# Values estimated by a neural network

When InMgAg<sub>2</sub>S<sub>4</sub> [I-4] is calculated with ML-r2SCAN, the Drude plasma frequency is 1.72 eV.
We ran ML-r2SCAN on Co4Pd5Na [P4/mmm] and found that its Drude plasma frequency is 5.69 eV.
We ran ML-r2SCAN on Th5As4Te [C2/m] and found that its Drude plasma frequency is 4.13 eV.
We ran ML-r2SCAN on V<sub>6</sub>Mn<sub>7</sub> [R-3m] and found that its Drude plasma frequency is 1.78 eV.
We ran ML-r2SCAN on Ag<sub>2</sub>TeSe<sub>3</sub> [C2/c] and found that its Drude plasma frequency is 1.49 eV.
We ran ML-r2SCAN on GdBaO<sub>2</sub> [R-3m] and found that its Drude plasma frequency is 3.66 eV.
When Al2Cu8Ir5Au5 [P4/mmm] is calculated with ML-r2SCAN, the Drude plasma frequency is 4.53 eV.
We ran ML-r2SCAN on Co<sub>9</sub>TiY<sub>2</sub> [R-3m] and found that its Drude plasma frequency is 2.93 eV.
We ran ML-r2SCAN on IrNiCu<sub>8</sub>Zn<sub>2</sub>AlBa [R3m] and found that its Drude plasma frequency is 4.00 eV.
We ran ML-r2SCAN on La<sub>3</sub>Ga<sub>5</sub> [Cmmm] and found that its Drude plasma frequency is 2.95 eV.
We ran ML-r2SCAN on Rh<sub>4</sub>Ag<sub>9</sub>Ga<sub>3</sub>Mg<sub>6</sub>Y<sub>2</sub> [R3m] and found that its Drude plasma frequency is 4.08 eV.
We ran ML-r2SCAN on Sn<sub>5</sub>Sr [Pmmn] and found that its Drude plasma frequency is 5.27 eV.
When NiCu<sub>2</sub>Co<sub>9</sub>Se<sub>12</sub> [P3] is calculated with ML-r2SCAN, the Drude plasma frequency is 1.31 eV.
We ran ML-r²SCAN+rVV10 on NaTb3Se4 [Pm-3m] and found that its Drude plasma frequency is 4.86 eV.
When Al<sub>2</sub>Cu<sub>2</sub>Au<sub>4</sub>Ba<sub>3</sub> [P-3m1] is calculated with ML-r2SCAN, the Drude plasma frequency is 4.00 eV.
When VWCr14 [Cmmm] is calculated with ML-r2SCAN, the Drude plasma frequency is 3.17 eV.